According to ML-r2SCAN+rVV10 with HSE06 band edges, Fd-3m Ge(100) on Pnma LaGaO3(001) has a valence band lineup (film measured from the substrate) of 4.1 eV.

At the ML-r2SCAN+rVV10 with HSE06 band edges level, the cubic SrTiO3 (100)/SiC (110) [F-43m] heterointerface shows a valence band lineup (film measured from the substrate) of -1.9 eV.

According to ML-r2SCAN+rVV10 with HSE06 band edges, the cubic MnO (100)/hexagonal BaAgSb (11-20) heterointerface has a valence band lineup (film measured from the substrate) of -1.8 eV.

According to ML-r2SCAN+rVV10 with HSE06 band edges, the tetragonal ZnIn2Se4 (100)/hexagonal WSe2 (0001) heterointerface has a valence band lineup (film measured from the substrate) of -1.7 eV.